Surrogate-model predictions

When copper antimony disulfide (001) [Pnma] on copper zinc silicon sulfide (010) [Pmn21] is calculated with surrogate r²SCAN+rVV10, the ideal work of separation is 0.85 J/m2. When BaPd(111) [Cmcm] on platinum(111) [Fm-3m] is calculated with surrogate r²SCAN+rVV10, the ideal work of separation is 2.81 J/m2. When P42/mnm RuO2(101) on P6/mmm TaB2(0001) is calculated with surrogate r²SCAN+rVV10, the ideal work of separation is 5.01 J/m2. We ran surrogate r²SCAN+rVV10 on hafnium digermanide (021) [Cmcm] on calcium zirconate (100) [Pnma] (remark: this method failed a lab check: work of separation) and found that its ideal work of separation is 0.83 J/m2.